Compound; Symmetry; Method; Remark; Result
AgIn5S8; P-42m, No. 111; ML-r²SCAN; -; low-frequency dielectric constant 10.0
TiNbNiAu; P4mm, No. 99; ML-r²SCAN; -; B0 180 GPa
hexagonal SrAgP(10-12) contacted by fcc Au(100); -; ML-r²SCAN+rVV10 with HSE06 band edges; this method failed a lab check; electron injection barrier 0.88 eV
Sr2(NbO4)(OH); P-1, No. 2; ML-GW (G0W0@r²SCAN); -; predicted bandgap energy 6.44 eV
amorphous germanium-tellurium-selenium (27 at.% Ge, 46 at.% Te and 27 at.% Se); -; ML-r²SCAN+rVV10; a learned potential made the glass; per-atom formation energy -0.03 eV atom⁻¹
hexagonal ZnS(0001)A contacted by orthorhombic Co2Si(001); -; ML-r²SCAN+rVV10 with HSE06 band edges; this method failed a lab check; electron injection barrier 1.83 eV
AgNbO3/Y0.5Bi0.5Al0.25Sc0.75O3 on a (001) Sr0.5Pb0.5HfO3 substrate; -; an ML model of a dielectric-dependent hybrid+SOC; this method failed a lab check; valence band offset ΔEv (positive if lower in Y0.5Bi0.5Al0.25Sc0.75O3) 0.06 eV
largely disordered Ba3Pt on amorphous ZrO2 with 7 O/nm² between them; -; ML-r²SCAN; a learned potential made the glass; unrelaxed work of separation 2.98 J/m^2